Estimates from a network trained on simulations for possibly hypothetical materials (not simulated directly)

Calculations on Ag2BaSnTe2S2 (C2) with ML-r²SCAN+rVV10 and r²SCAN yield a Fröhlich α (holes) of 1.14.
Calculations on titanium on the aluminum site in zinc-blende aluminum nitride (under the most favorable growth conditions for the defect) with ML-r²SCAN with HSE06 band edges (remark: further charges may be stable) yield an E_f(q = +1, EF = E_VBM) of -1.73 eV.
With ML-r²SCAN shifted to the HSE06 gap, we obtain for Cs3KAg2H6 (P-3m1) a maximum theoretical PV efficiency for a 0.5-micrometer-thick absorber (direct absorption only) of 1.5 %.
Calculations on Li6V3GeSe4S7 (Cmcm) with ML-DFT-r2SCAN yield a RI of 2.60.
Calculations on Mg2SnSe4 (Ama2) with ML-DFT-HSE06 yield a predicted direct gap Eg,dir with spin-orbit coupling included of 2.55 eV.
Calculations on Na2Y2HfS6 (C2/m) with ML-DFT-r2SCAN yield an IIR of the strongest band of 1536 km/mol.
Calculations on USbSe (P4/nmm) with ML-r²SCAN+rVV10 yield an ε2 at 2 eV excluding the intraband (Drude) term of 6.56.
With ML-r²SCAN with HSE06 band edges, we obtain for GaP(100) with a Ti2N overlayer (remark: this method failed a lab check) a φBp of 1.15 eV.
With ML-r²SCAN+rVV10, we obtain for P63/mcm Zr5Ge3(10-10) on P4/mmm TaRu(101) a Φ(Zr5Ge3) − Φ(TaRu) of -0.97 eV.
With ML-DFT-r2SCAN, we obtain for KFeTe2 (C2/c) a magnetic transition temperature (MFA) of 1267 K.
Calculations on Y3Zr2Cu6Si5 (P-4m2) with ML-DFT-r2SCAN yield an Im(ε) at 633 nm of 17.7.
With ML-r²SCAN+U shifted to the HSE06 gap, we obtain for Lu2CuMnO5 (P-6m2) an index of refraction n for 589 nm light of 2.19.